- a-Y0.65La0.18Zr0.17O1.59: ML-r2SCAN with HSE06's shift (remark: a learned potential made the glass; this method failed a lab check) estimated Tauc optical gap 5.24 eV
- Rb2Si4O9(11-20) (P31m, No. 157): ML-DFT (r2SCAN) ionization potential (IP) 5.91 eV
- Ir(001) on Ti2N(111) (anti-rutile structure): ML-r2SCAN+rVV10 (remark: this method failed a lab check) ideal work of separation 4.99 J/m²
- Pt(111)/KMgF3(110): ML-r2SCAN+rVV10 with HSE06 band edges n-type barrier height 4.47 eV
- PbRu2Pd3F16(0001) (R32, No. 155), from the bulk band edges: ML-hybrid DFT (HSE06) ionization potential (IP) 8.14 eV
- Pt2Si(101)/ZnSnO3(11-20) interface: ML-r2SCAN+rVV10 (remark: this method failed a lab check) ideal work of separation 1.55 J/m²
- GaSi2As (R-3, No. 148), temperature: 300: ML-DFT (r2SCAN) direction-averaged phonon thermal conductivity of the isotopically pure crystal at 300 K from the Boltzmann transport equation with r2SCAN 38 W/(m·K)
- Mo3Y2O12 (C2/c, No. 15): ML-r2SCAN+U (remark: without LO-TO splitting) top zone-centre optical mode 951 cm-1